# Estimates from a network trained on simulations for real and hypothetical materials (not calculations)

| crystal | space group | theory | compressional wave velocity [km s⁻¹] |
|---|---|---|---|
| Pd₂GeSi | P2₁/m | ML-r2SCAN | 5.17 |
| La₂Sc₂Sn₂C | I4/mmm | ML-r2SCAN | 4.81 |
| Sr₄Cu₂Li₃ | C2/m | ML-r2SCAN | 3.13 |
| SrY(AlO₃)₂ | R3̄ | ML-r2SCAN | 7.08 |
| P₁₈H₁₂N₆NiS₄ | P1̄ | ML-r2SCAN+rVV10 | 3.85 |
| rubidium tetrafluoroberyllate | Pnma | ML-r2SCAN | 3.80 |
| Al₆Zn₃Fe₂Se₁₅ | Cmcm | ML-r2SCAN+rVV10 | 3.77 |
| Ba₂BiAlTe₃Se₂ | Cmc2₁ | ML-r2SCAN | 3.14 |
| IrSbSe₄ | P2/m | ML-r2SCAN+rVV10 | 3.17 |
| Zr₇Ti₄MnAg₄C₄ | P4/mmm | ML-r2SCAN | 6.04 |
| MnAl₃GeAs₃ | P4/mmm | ML-r2SCAN | 5.33 |
| TlTiS2 | R-3m | ML-r2SCAN | 3.84 |